About these data: all values are estimated by a machine-learned model of the named method and are neither calculated nor measured. Some random noise has been added.

The segregation energy (energy change on moving the dopant from inside the semiconductor to its most stable interface site) that ML-r²SCAN assigns to the Ag interstitial at the buried interface of ScSi-covered Ge(001) (remark: an idealized interface) is about -2.5 eV.
For the Ti/Si(110) heterointerface hosting an interstitial Hf atom (remark: an idealized interface), the ML-r²SCAN best-site segregation energy (interface minus semiconductor interior) is -2.6 eV.
In the ML-r²SCAN description of an interstitial Zn atom at an interface site in the Ti/Si(110) stack (remark: an idealized interface), the dopant segregation energy is -2.70 eV.
Note on an interstitial F atom at the EuSi2/Ge(110) interface (remark: an idealized interface): segregation energy (final minus initial energy as the dopant leaves the semiconductor interior for the best interface site) with ML-r²SCAN is about -2.5 eV.
Question: For the Be_Si substitutional defect placed at the ScNiSi (relaxed from COD 1523283)-on-Si(111) interface (remark: an idealized interface), what is the segregation energy per dopant atom in ML-r²SCAN? Answer: -0.9 eV.
In the ML-r²SCAN description of the C_i defect sitting between the Ni film and the Si(001) surface (remark: an idealized interface), the segregation energy (negative when the best interface site is more stable than a site inside the semiconductor) is -2.7 eV.
With the ML-r²SCAN functional, the best-site segregation energy (interface minus semiconductor interior) for the Te_Si substitutional defect at the boundary between SiGe(110) and a film of Mo3Si (A15) (remark: an idealized interface) works out to about -2.2 eV.
For the minimum segregation energy (interface minus semiconductor interior, at the most favourable site) for the N_i defect at an interface site in the YGa6/Si(111) stack (remark: an idealized interface), the ML-r²SCAN value is about -2.57 eV.
Result for an interstitial vanadium atom at an interface site in the Rh (fcc)/Si(001) stack (remark: an idealized interface), ML-r²SCAN level, segregation energy (minimum dopant energy over interface sites minus its energy within the semiconductor): about -2.5 eV.
With the ML-r²SCAN functional, the interfacial segregation energy for Al at a site normally held by Ge at the plane of contact between Ti2N and Ge(111) (remark: an idealized interface) works out to about -0.6 eV.
